Within ML-r²SCAN, La3MgNi3H7 (Im-3m) is found to have a predicted band gap of 0.0 eV.
amorphous Zr0.6Ba0.25Ti0.15Ox was studied in ML-r²SCAN (remark: a learned potential made the glass), where its DC dielectric constant equals 20.
Within ML-r²SCAN, Ca3Mg7Si4 (C2/m) is found to have a formation energy of -0.3 eV atom⁻¹.
Within ML-r²SCAN+rVV10 with HSE06 band edges, I4/m Ga2Te5(100) on Fd-3m Ge(110), fit 2 is found to have a hole barrier from Ga2Te5 into Ge of -0.9 eV.
amorphous Nb78Ti22 oxide was studied in ML-r²SCAN+rVV10 (remark: a learned potential made the glass), where its formation energy per atom equals -2.9 eV atom⁻¹.
Within ML-r²SCAN+rVV10, the Ru(0001)–Pb-terminated PbTiO3(100) (tetragonal perovskite type) interface (remark: this method failed a lab check) is found to have a separation work of 1.1 J/m².
Ti5Nb13Se24S6 (C2/m) was studied in ML-r²SCAN+rVV10, where its predicted band gap equals 0.0 eV.
a bilayer of Ni2SbSe2 was studied in ML-r²SCAN+rVV10 (remark: this method failed a lab check), where its work of adhesion (Wad) equals 0.49 J/m².
Within ML-r²SCAN, Ba2LaPd9 (R-3m) is found to have a Drude plasma frequency of 2.4 eV.
Within ML-r²SCAN, the CuAl2/InAs(110) metal-semiconductor junction is found to have an interfacial energy γ of 0.8 J/m².
Y8BiSb5 (P63/mmc) was studied in ML-r²SCAN+rVV10, where its Drude plasma frequency equals 2.0 eV.
A (130)-oriented surface of Bi2TeO6 (Cmce) (from the bulk band edges) was studied in ML-HSE06, where its VBM depth below vacuum equals 7.5 eV.
Within ML-r²SCAN with HSE06 band edges, the Hf2Si/H-terminated diamond(111) metal-semiconductor junction (remark: this method failed a lab check) is found to have an n-type Schottky barrier height of 4.7 eV.
Within ML-r²SCAN+rVV10 with HSE06 band edges, P63mc CdS(10-10) on Fd-3m Si(100), fit 2 is found to have a hole barrier from CdS into Si of -1.4 eV.
Within ML-r²SCAN+rVV10 with HSE06 band edges, the La(111)–LiCl(110) (rock salt type) interface is found to have an n-type Schottky barrier height of 2.5 eV.
AgGa5S8 (F-43m) (temperature: 300) was studied in ML-r²SCAN, where its isotopically pure average lattice thermal conductivity at 300 K (r2SCAN, BTE) equals 2.1 W/(m K).
Y3Co2Ge9 (Immm) was studied in ML-r²SCAN, where its bulk modulus B equals 100 GPa.
Zr3GeO8(001) grown on Si(100), coincidence cell 3 was studied in ML-r²SCAN+rVV10 (remark: this method failed a lab check), where its ideal work of separation (W_sep) equals 1.5 J/m².
ZrO(O2) (P21/m) was studied in ML-PBEsol, where its bulk modulus B equals 89 GPa.
Within ML-r²SCAN, RhTiRuO6 (P42nm) is found to have a shear modulus of 97 GPa.
A (100)-oriented surface of Li2CdSn2 (I41/amd) was studied in ML-r²SCAN, where its work function φ equals 4.0 eV.
Ta(110) on TaN(10−11) (ε-TaN structure) was studied in ML-r²SCAN+rVV10 (remark: this method failed a lab check), where its separation work equals 4.3 J/m².
Within an ML model of a dielectric-dependent hybrid + spin-orbit coupling, a β-Al1.25In0.25Ga0.5O3/β-(AlxIn1−x)2O3 (x = 0.75) heterostructure, coherently strained to (010)-oriented β-AlGaO3 (remark: this method failed a lab check) is found to have an electron barrier from β-Al1.25In0.25Ga0.5O3 into β-Al1.5In0.5O3 of 0.0 eV.
Within ML-r²SCAN+rVV10, Pb4P3Se (Pm) is found to have a formation energy of -0.2 eV atom⁻¹.